rhombohedral NaLuS2(0001)/trigonal Pr2O3(0001), coincidence cell 3 / ML-r2SCAN+rVV10 with HSE06 band edges (remark: 4f levels left out) / valence band discontinuity ΔEv (positive if higher in NaLuS2): 2.15 eV
Ba2Nb2O7/GaN stack / ML-r2SCAN with hybrid band edges (remark: a learned potential made the glass; this method failed a lab check) / conduction band offset (Ba2Nb2O7 minus GaN): 1.63 eV
AlGeSbS6 [P-31c, trigonal] / ML-r²SCAN / electron band mass: 0.51 mₑ
Rh in Pt at 750 K / ML-r²SCAN / Gibbs free energy of grain boundary segregation: 0.06 eV
zirconium (Zr) [P63/mmc, hexagonal], dilute-limit Nb incorporation / ML-r²SCAN / solution enthalpy referenced to the pure solute element: 0.69 eV
non-crystalline Si0.89Zr0.11O1.41N0.4 / ML-r2SCAN+rVV10 (remark: a learned potential made the glass) / formation energy per atom (E_form): -2.53 eV per atom
CrCu8Ag2Au22 (11-23) [R3, rhombohedral] / ML-r²SCAN / surface energy γ: 1.06 J/m^2
Y2Ge2O7/4H-SiC stack / ML-r2SCAN with hybrid band edges (remark: a learned potential made the glass; this method failed a lab check) / conduction band offset (Y2Ge2O7 minus 4H-SiC): 0.19 eV
Pa2As24O41 [P222, orthorhombic] / ML-r²SCAN / high-frequency dielectric constant: 4.35
SmPd2Ti [Pmma], (100) surface / an ML model of the study of adsorption in HSE06+D4 (starting from r2SCAN+rVV10's structures) / adsorption energy of oxygen from HSE06 with the D4 dispersion correction: -2.82 eV
Fr3K4Cu3NiAs4 [P1] / ML-r2SCAN+rVV10 / electron band mass: 0.79 mₑ
non-crystalline Te73Ga22P5 / ML-r2SCAN+rVV10 (remark: a learned potential made the glass) / Young modulus: 22.9 GPa
K2SbO2(PO4) [Pnma, orthorhombic], (001) slab / ML-r²SCAN / ionization potential (IP): 5.69 eV
Sc2Co3Ga [P21/m], (101) surface / ML-r²SCAN / surface energy γ: 1.78 J/m^2
BiAlxSc1−xO3 (x = 0.25)/AgTaxSb1−xO3 (x = 0.5) interface, coherently strained to (001)-oriented AgNbO3 / an ML model of a dielectric-dependent hybrid + SOC (remark: this method failed a lab check) / valence band discontinuity ΔEv (positive if higher in BiAl0.25Sc0.75O3): 0.56 eV
GaN/Mg0.375Cd0.125Zn0.5O interface, coherently strained to (0001)-oriented In0.25Ga0.75N / ML-HSE06 + SOC (remark: this method failed a lab check) / valence band discontinuity ΔEv (positive if higher in GaN): 0.35 eV